# Machine-learning estimates for known or invented materials

With ML-DFT (r2SCAN), we obtain for KCaBSb₂O₈ (P1̄, No. 2) an isochoric specific heat at 298 K of 0.501 J/(g K).
Calculations on strontium holmium vanadium oxide (Sr₅Ho₂VO₁₀) (P2₁, No. 4) with ML-DFT (r2SCAN) yield an isochoric specific heat at 298 K of 0.386 J/(g K).